Rough figures, taken from calculations and perturbed at random.

The value we adopt for the approximate HSE06 + SOC segregation energy from the bulk of B substituting for Si in atomic layer 1 of the interface between amorphous Pt0.50Si0.50 and Si (site 1, coordinated by 2 Pt and 2 Si, sample 2) is about -0.36 eV.
The table lists the approximate r²SCAN (VASP, relaxed, k points: 6, spin orbit: False) segregation energy from the bulk for substitutional Sb on Si site 3 of plane 5, with 4 Si nearest neighbors, in sample 4 of an amorphous Ni0.50Si0.50 contact to Si as -0.68 eV.
Checked the approximate HSE06 + SOC segregation energy from the bulk for substitutional B on Si site 1 of plane 2, with 4 Si nearest neighbors, in sample 3 of an amorphous Zr0.50Si0.50 contact to Si and got -0.76 eV.
According to approximate r²SCAN (Ansatz, on VASP's structure, k points: 4), the segregation energy from the bulk for substitutional B on Si site 4 of plane 3, with 4 Si nearest neighbors, in sample 14 of an amorphous Ti0.50Si0.50 contact to Si equals -0.5 eV.
In the case of As_Si at the a-Ti0.50(Si,Ge)0.50/Si0.5Ge0.5 contact (sample 21, plane 1, site 4, neighbors: 3 Ti, 1 Ge, 2 Si), the segregation energy from the bulk from approximate r²SCAN (VASP, relaxed) is about -0.9 eV.
Entry for As for Si in plane 4 (site 1, with 4 Si as neighbours) at a contact of amorphous Zr0.50Si0.50 on Si, sample 1: approximate r²SCAN (VASP, relaxed) segregation energy from the bulk = about -0.24 eV.
Approximate r²SCAN (VASP, unrelaxed) segregation energy from the bulk for substitutional P on Si site 5 (1 Ti and 4 Si neighbours) in plane 1 of the a-Ti0.50Si0.50/Si contact (wide sample 6): -0.39 eV.
Property: segregation energy from the bulk; system: C in a void of the film (site 1, with no as neighbours) at a contact of amorphous Ti0.50Si0.50 on Si, sample 12; approximate r²SCAN (VASP, relaxed) value: -0.76 eV.
